## melt-quenched amorphous (SiO2)0.837(La2O3)0.163
ML-DFT (r2SCAN) results
remark: a learned potential made the glass
formation energy: -3.14 eV/atom

## melt-quenched amorphous (B2O3)0.6(ZnO)0.272(GeO2)0.128
ML-r²SCAN with HSE06's shift results
remark: a learned potential made the glass; this method failed a lab check
predicted Tauc gap: 5.81 eV